## calcium magnesium orthosilicate [P4/mbm, no. 127]
ML-HSE06, on the structure from r2SCAN+U results
electronic permittivity: 2.89